Surrogate-model predictions for materials that may not exist (not first-principles results).

Within ML-r²SCAN with HSE06 band edges, Re$_{Mn}$ in SrMnO$_{5}$SF (space group Pbca) (remark: further charges may be stable) is found to have a transition level ε(0/-) measured down from the CBM of 0.3 eV.
Within ML-r²SCAN+rVV10 with HSE06 band edges, Fe$_{Mg}$ in MgBa$_{2}$As$_{2}$ (space group Cmc2$_{1}$) (remark: further charges may be stable) is found to have a transition level ε(0/-) measured down from the CBM of 0.2 eV.
Sb$_{Ge}$ in Ag$_{2}$GeTe$_{2}$O (space group Cmc2$_{1}$) was studied in ML-r²SCAN+rVV10 with HSE06 band edges (remark: further charges may be stable), where its transition level ε(0/-) measured down from the CBM equals 0.4 eV.
H$_{i}$ in Rb$_{2}$Pt(CN)$_{4}$ (rubidium tetracyanoplatinate(II)) (space group Imma) was studied in ML-HSE06 (remark: further charges may be stable), where its transition level ε(0/-) measured down from the CBM equals 0.6 eV.